Estimates for ideal, clean interfaces

- P6/mmm ThIr5(10-10) on Fm-3m NbC(100): ML-r²SCAN+rVV10 work of separation W$_{sep}$ 3.08 J m-2